Machine-learning estimates, not calculations

Crystal	Space group	Case	Functional	Remark	Result
baddeleyite-type HfO2	-	complex of Si substituting for Hf and an extra, interstitial Ni atom	ML-predicted HSE06	shallow levels aren't counted	transition level below conduction band (+3/+2) 4.46 eV
bulk 2H-WS2	-	C_W-Ga_W pair	ML-estimated HSE06	-	energy lowering upon pairing, C_W(0) + Ga_W(-1) → C_W–Ga_W(-1) 0.48 eV
wurtzite AlN	-	Fe_Al substitution next to a Fe_Al substitution	ML-estimated HSE06	-	binding energy (positive if they attract) (Fe_Al(0) + Fe_Al(0) → Fe_Al–Fe_Al(0)) 0.2 eV
silicon	-	nearest-neighbor pair of a manganese atom at an interstitial site and palladium on the silicon site	ML-estimated HSE06	shallow levels aren't counted	0/-1 thermodynamic level (from VBM) 0.99 eV
4H-SiC	P63mc	one N atom in an interstitial position immediately neighbouring Cl on the C sublattice	ML-predicted HSE06	-	binding energy (Fermi level at the conduction band's bottom) 1.05 eV
alpha-quartz GeO2	P3_121	complex formed by Mg substituting for Ge and an interstitial vanadium atom	ML-estimated HSE06	-	E_bind (positive if bound) for Fermi energy at mid-gap 3.66 eV
θ-Al2O3	C2/m	Li-on-Al substitution and Mg on the Al sublattice side by side	ML-predicted HSE06	-	binding energy (attraction positive) for Li_Al(-1) + Mg_Al(-1) → Li_Al–Mg_Al(-2) -0.24 eV
GaP	F-43m	C migration by the vacancy mechanism, zinc-blende, on P's site, paired with a vacancy of P, charge +2	ML-HSE06	-	migration barrier 2.6 eV